Q: What does ML-r2SCAN with HSE06 band edges give for Ge on O's site in TmMoO4F (C2/m) (remark: further charges may be stable; 4f levels left out)?
A: The charge-state transition level (+1/0) referenced to the VBM is 3.59 eV.

Q: What does ML-DD-RSH-CAM give for O on P's site in BiAuP2S6 (R3) (remark: further charges may be stable)?
A: The charge-state transition level (+1/0) referenced to the VBM is 1.12 eV.

Q: What does ML-hybrid DFT (HSE06) give for a Tl atom occupying a Zr lattice site in monoclinic zirconium(IV) molybdate (C2/m, no. 12) (remark: further charges may be stable)?
A: The charge-state transition level (+1/0) referenced to the VBM is 0.91 eV.

Q: What does ML-DD-RSH-CAM give for a S atom occupying an As lattice site in monoclinic Ba₃Si₂As₄ (C2/c, no. 15) (remark: further charges may be stable)?
A: The charge-state transition level (+1/0) referenced to the VBM is 1.42 eV.

Task: estimate the ML-DD-RSH-CAM result for a N atom occupying an O lattice site in monoclinic KC₃O₄Sb₃ (C2/m, no. 12) (remark: further charges may be stable).
Answer: charge-state transition level (+1/0) referenced to the VBM 0.18 eV

Task: estimate the ML-hybrid DFT (HSE06) result for a W atom occupying a Sb lattice site in cubic gallium(III) antimonide (F4̄3m, no. 216) (remark: further charges may be stable).
Answer: charge-state transition level (+1/0) referenced to the VBM 0.04 eV

Task: estimate the ML-hybrid DFT (HSE06) result for V on Ge's site in CdGeAs2 (I-42d) (remark: further charges may be stable).
Answer: charge-state transition level (+1/0) referenced to the VBM 0.01 eV

Q: What does ML-DD-RSH-CAM give for a Cl atom occupying a Te lattice site in monoclinic Tb₃ONTe₂ (C2/m, no. 12) (remark: further charges may be stable; 4f levels left out)?
A: The charge-state transition level (+1/0) referenced to the VBM is 2.24 eV.

Q: What does ML-hybrid DFT (HSE06) give for Pd on the Sr site in orthorhombic Sr₂PdO₄ (Pbam, no. 55) (remark: further charges may be stable)?
A: The charge-state transition level (+1/0) referenced to the VBM is 0.80 eV.

Task: estimate the ML-r2SCAN with HSE06 band edges result for a Cl atom occupying an O lattice site in orthorhombic YTlO₃ (F222, no. 22) (remark: further charges may be stable).
Answer: charge-state transition level (+1/0) referenced to the VBM 2.28 eV

Q: What does ML-r2SCAN with HSE06 band edges give for interstitial Ga in monoclinic InGaN₂ (C2, no. 5) (remark: further charges may be stable)?
A: The charge-state transition level (+1/0) referenced to the VBM is 1.56 eV.

Task: estimate the ML-DD-RSH-CAM result for a vacancy on the P sublattice in tetragonal InAlP₂ (I4̄2d, no. 122) (remark: further charges may be stable).
Answer: charge-state transition level (+1/0) referenced to the VBM 1.57 eV